{"formula": "Er₃Mg₃ScAs₄O₆", "sg": "R3", "xc": "ML-r2SCAN shifted to the HSE06 gap", "long-wavelength birefringence": 0.67}
{"formula": "Cs₅Ta₃Nb₂O₁₅", "sg": "Fmmm", "xc": "ML-r2SCAN+rVV10 shifted to the HSE06 gap", "long-wavelength birefringence": 0.068}
{"formula": "CaH₂₃C₂₀Br₂O₁₃", "sg": "P1̄", "xc": "ML-r2SCAN+rVV10 shifted to the HSE06 gap", "long-wavelength birefringence": 0.38}
{"formula": "RbSn₄BiPb₁₅Cl₄₂", "sg": "P312", "xc": "ML-r2SCAN shifted to the HSE06 gap + spin-orbit coupling", "long-wavelength birefringence": 0.0174}
{"formula": "Li₂Ba₅W₃O₁₅", "sg": "P6₃mc", "xc": "ML-r2SCAN+rVV10 shifted to the HSE06 gap", "long-wavelength birefringence": 0.043}
{"formula": "CaRe2O8", "sg": "P-3m1", "xc": "ML-r2SCAN+rVV10 shifted to the HSE06 gap", "long-wavelength birefringence": 0.0130}
{"formula": "La2Hf3O9", "sg": "C2/m", "xc": "ML-r2SCAN+rVV10 shifted to the HSE06 gap", "long-wavelength birefringence": 0.042}
{"formula": "Pb₂Tb₂O₇", "sg": "P3m1", "xc": "ML-r2SCAN+rVV10 shifted to the HSE06 gap", "long-wavelength birefringence": 0.0248}
{"formula": "Ba₂CoSeO₆", "sg": "C2/m", "xc": "ML-r2SCAN+U shifted to the HSE06 gap", "long-wavelength birefringence": 0.0194}
{"formula": "AlCl₃", "sg": "P2₁/c", "xc": "ML-r2SCAN shifted to the HSE06 gap + spin-orbit coupling", "long-wavelength birefringence": 0.0233}
{"formula": "(NMo₂)(AsF₆)", "sg": "C2/m", "xc": "ML-r2SCAN+rVV10 shifted to the HSE06 gap", "long-wavelength birefringence": 0.47}
{"formula": "Hf7TeO16", "sg": "P1", "xc": "ML-r2SCAN shifted to the HSE06 gap", "long-wavelength birefringence": 0.080}
{"formula": "Cs₃AgMg₂I₈", "sg": "P3̄m1", "xc": "ML-r2SCAN+rVV10 shifted to the HSE06 gap", "long-wavelength birefringence": 0.0259}
{"formula": "Ni3Mn3O4(BO3)2", "sg": "P1", "xc": "ML-r2SCAN+U shifted to the HSE06 gap", "long-wavelength birefringence": 0.219}
{"formula": "Ba₁₀(NO₃)(NbO₄)₆", "sg": "P1", "xc": "ML-r2SCAN shifted to the HSE06 gap", "long-wavelength birefringence": 0.057}
{"formula": "DyNO₄", "sg": "Fmmm", "xc": "ML-r2SCAN shifted to the HSE06 gap", "long-wavelength birefringence": 0.172}
{"formula": "Nb₂Pt₃O₈", "sg": "Pbam", "xc": "ML-r2SCAN shifted to the HSE06 gap", "long-wavelength birefringence": 0.233}
{"formula": "NaSc₄TlBiSbO₁₂", "sg": "R3", "xc": "ML-r2SCAN shifted to the HSE06 gap", "long-wavelength birefringence": 0.043}
{"formula": "Ba₂Cu₂P₂Se₂O₁₃", "sg": "C2/c", "xc": "ML-r2SCAN shifted to the HSE06 gap", "long-wavelength birefringence": 0.091}
{"formula": "MnTe₆O₁₃", "sg": "R3̄", "xc": "ML-r2SCAN+U shifted to the HSE06 gap", "long-wavelength birefringence": 0.093}
{"formula": "Li₂Fe₃O₅", "sg": "Pnna", "xc": "ML-r2SCAN+U shifted to the HSE06 gap", "long-wavelength birefringence": 0.161}
{"formula": "Li₂NaSb", "sg": "P6₃/mmc", "xc": "ML-r2SCAN+rVV10 shifted to the HSE06 gap", "long-wavelength birefringence": 0.062}
{"formula": "SrBiMnFeO₅", "sg": "P4/nmm", "xc": "ML-r2SCAN shifted to the HSE06 gap", "long-wavelength birefringence": 0.071}
{"formula": "CsWH₂F₈", "sg": "P1̄", "xc": "ML-r2SCAN+U shifted to the HSE06 gap", "long-wavelength birefringence": 0.033}